Values estimated by a neural network (not calculations)

C4H6NiO6 (No. 14) was studied in ML-r²SCAN+U+rVV10 and HSE06, where its high-frequency dielectric constant equals 2.6. Within ML-HSE, Mg2SnTe3 (No. 15) is found to have a high-frequency dielectric constant of 12. Within ML-r²SCANh, Be4TeS3 (Pmn21) is found to have a high-frequency dielectric constant of 5.3. SbAsO3 (No. 121) was studied in ML-r²SCAN, where its ε_elec from r2SCAN equals 3.8.